Estimates, from a fitted model

# ML-estimated highest phonon frequency [wavenumbers]; ML-estimated fusion temperature [K]; ML-estimated Young's modulus [GPa]
Cs2IrN2 (No. 164) is 1042 961 34.2
Mg0.09Zn0.91O is 586 1985 116
NbPO4 is 1132 1220 113
Ba2GaSe3 is 241 1437 52
KMnTe0.3Sb0.7 is 222 1199 35.4
TiFe1.33Sb0.9As0.1 is 322 1582 188
K2NaIn0.99Ce0.01F6 is 529 1350 55
LaMgO2 (No. 166) is 466 2265 191
PdSrO2 is 569 1739 135
Ge7Te is 256 804 83
Rb2NiGe2 is 365 920 28.4
La3Nb2Se2N5 is 694 1931 160
RhZnBiPbO6 is 643 1234 123
La3W(FO2)3 is 884 1848 127
NaLa2CrSi3O11 is 1051 1816 138
Zr1.0104Hf0.0097Si0.9709P0.0006N0.0067O4 is 1011 2168 274
Te3Ge0.25CrSi0.75 is 437 1037 47.8
Ti5Sb3As6O22 is 883 1039 67
Mn8Co3B4H34 is 2674 748 67
C6Ce (No. 194) is 1536 2179 241
Mn2TeO6 is 782 1554 211
SnCu3S4 is 334 1095 70
Ho2Os2O7 is 707 2067 218
Re4F8Si9 is 624 1234 123